Lu on diamond(110) was studied in ML-r2SCAN with HSE06 band edges (remark: this method failed a lab check), where its electron injection barrier equals 4.31 eV.
Within ML-DFT-r2SCAN, Nd2HgS2O10 in C2/m is found to have an effective mass of holes of 4.2 m0.
PtZn on amorphous SiO2 was studied in ML-DFT-r2SCAN (remark: a learned potential made the glass), where its work of separation W_sep without relaxation equals 0.39 J m-2.
Within ML-r2SCAN+rVV10, KRbLi2Se2 in P4/nmm is found to have an estimated E_gap of 2.99 eV.
Within ML-DFT-r2SCAN, the Cu3O2(11-20) surface in R-3m is found to have a r²SCAN adsorption energy of OH of 0.67 eV.
K_Y in YScO3 in Ibca (at the allowed chemical potentials that minimize its formation energy) was studied in ML-r2SCAN with HSE06 band edges (remark: further charges may be stable), where its formation energy for EF in the middle of the band gap equals 1.19 eV.
Within ML-r2SCAN+U, Na2Ni(GeO3)2 in R-3 is found to have an effective mass of holes of 9.5 m0.
Li2CdAs in C2/m was studied in ML-r2SCAN+rVV10, where its G-modulus equals 23.7 GPa.
The (010) surface of BiAlO3 in Pcca was studied in ML-DFT-r2SCAN, where its surface formation energy equals 0.70 J m-2.
Mn in Cu at 600 K was studied in ML-DFT-r2SCAN, where its free energy of solute segregation to grain boundaries equals -0.23 eV.
Within ML-DFT-r2SCAN, the (10-1) surface of NaPd(SO4)2 in C2/m (from the bulk band edges) is found to have an E_vac − E_VBM of 7.79 eV.
PtO2 in Pbca was studied in ML-r2SCAN+rVV10, where its αV/3 at 300 K equals 4.3 ×10⁻⁶ K⁻¹.